# A fitted model's guesses for possibly hypothetical materials (not calculations)

## Li6ZnF8 (space group Fm-3m)
ML-HSE06 results
estimated electronic band gap: 8.78 eV

## Ga₃MoO₇ (space group P2₁2₁2₁), Ga and Mo on each other's sites, charge: 0
ML-r2SCAN+U results
ΔE for site exchange of a nearby atom pair: 1.12 eV

## Ge₀.₉₀₆₂₅Sn₀.₀₉₃₇₅–Si heterointerface, (001) orientation, at the in-plane lattice constant of Si
ML-HSE06+SOC results
remark: this method failed a lab check
barrier height for holes going from the first layer to the second layer: 1.27 eV

## Mg₇CoS₈ (space group P3̄m1)
ML-HSE06 results
estimated electronic band gap: 2.90 eV

## Li₄Mg₃H₈Br₉N₃ (space group P2₁)
ML-r2SCAN+rVV10 results
me*: 0.40 m0

## Cu3Ni13Sb16 (space group P2/m), (001) surface
ML-RPBE results
energy of hydrogen adsorption with the revised Perdew–Burke–Ernzerhof (RPBE) functional: 0.11 eV

## AgSnI₃ (space group R3̄)
ML-HSE06+D3 results
estimated electronic band gap: 2.58 eV

## SrAl₂O₄ (space group Ama2), temperature: 300
ML-r²SCAN results
average LTC at 300 K excluding isotope scattering, from r2SCAN Boltzmann transport calculations: 2.19 W m-1 K-1

## LaSn₃SiP₃S₁₂ (space group P1)
ML-r²SCAN results
bulk modulus B0: 21.9 GPa

## amorphous Zr₀.₆Si₀.₄O₂/Ge interface
ML-r2SCAN with hybrid band edges results
remark: a learned potential made the glass; this method failed a lab check
conduction-edge offset (barrier for electrons): 2.81 eV

## Al₀.₈₇₅Ga₀.₁₂₅As–In₀.₈₁₂₅Al₀.₁₈₇₅As₀.₈₇₅Sb₀.₁₂₅ heterointerface, (001) orientation, at the in-plane lattice constant of In₀.₂₅Ga₀.₇₅As
ML-HSE06+SOC results
remark: this method failed a lab check
barrier height for holes going from the first layer to the second layer: -0.72 eV

## cubic Ir(110) on top of tetragonal CuBSe₂(101), coincidence cell 2
ML-r2SCAN+rVV10 results
remark: this method failed a lab check
work of separation W_sep: 2.61 J m⁻²

## Nb₂MoCr (space group P4/mmm)
ML-r²SCAN results
shear modulus: 63 GPa

## TlBSbPO₈ (space group P1̄)
ML-r2SCAN+U+rVV10 results
estimated electronic band gap: 2.23 eV

## K₅InI₆ (space group C2/m)
ML-HSE06 results
high-frequency relative permittivity: 3.17

## YAgZnP₂ (space group P3m1)
ML-HSE06 results
high-frequency relative permittivity: 12.7